According to ML-r2SCAN+rVV10 with HSE06 band edges, VN(100)/AgIn$_{5}$Se$_{8}$(001) (remark: this method failed a lab check) has an electron barrier of -0.38 eV. According to ML-HSE06+SOC, In0.0625Al0.9375N/In0.25Al0.75N on GaN(0001) (remark: this method failed a lab check) has an electron barrier from the first layer into the second of -0.95 eV.